Output of a DFT surrogate

Calculations on C$_9$H$_{10}$N$_3$O$_9$Sm (P$\bar{1}$) with ML-r²SCAN+SOC yield a valence spin splitting of 0.0 meV.